Estimates, from a fitted model

# ML-estimated refractive index; ML-estimated thermal conductivity [W/(cm K)]
P1.6As0.4O [Pa-3, No. 205]: 2.47, 0.061
K3FeAgCl6: 1.67, 0.0075
Rb5LiSi2CuO8: 1.62, 0.013
molybdenum dioxydifluoride (MoO2F2): 1.81, 0.025
HfZr0.3Ti0.7O4: 2.26, 0.025
CuH4Br2O2: 1.82, 0.021
CdBH2S3Cl: 1.99, 0.013
Ba2ZnP2(H2O5)2: 1.67, 0.012
Be2Tl2MoO6: 2.00, 0.014
Ca3MgGe2O8: 1.74, 0.031
RbGa(SiO3)2: 1.60, 0.029
K3ZrF7: 1.39, 0.011
KNdMo3O11: 1.98, 0.018
SrCa3Nb2O9: 2.01, 0.020
Li12Tl2CoS2O14: 1.73, 0.014
Na2LiAs3H8O13: 1.55, 0.015